Estimated by a model fitted to DFT

monoclinic TaON (100) covered by α-CdP2 (100)
functional: estimated r²SCAN+rVV10
ideal work of separation (W_sep): 0.98 J/m²